Estimates, from a fitted model

# ML-estimated bandgap [electron-volts]; ML-estimated thermal conductivity k [W/(cm K)]; ML-estimated bulk modulus [GPa]
AgRbS2 is 1.88 0.0067 19.8
AsO2F is 4.76 0.059 28.2
SrYb2Nb2S9 is 1.52 0.010 65
K6Cu(SeO5)2 is 2.57 0.015 32.2
P2IrO9 is 1.43 0.057 26.1
Ag3Bi0.78Sb0.22S3 (R3c) is 1.70 0.0026 32.0
In2Ag2S6Si is 2.41 0.0072 39.9
TiSc6Ge4O19 is 4.19 0.043 160
W0.8Ti0.2Se2 is 0.86 0.060 54
Bi2Te0.29S2.71 is 0.76 0.0070 38.1
GeHg4Se6 is 0.95 0.0058 39.1
YBrO (P4/nmm) is 5.76 0.039 44.3
Al2EuSe4 is 2.78 0.015 36.8
Ba0.85Sr0.15Ti2O5 is 3.39 0.021 125
NdAl0.25Ga0.75O3 is 4.95 0.038 179
W3IrCa9O20 is 2.00 0.019 119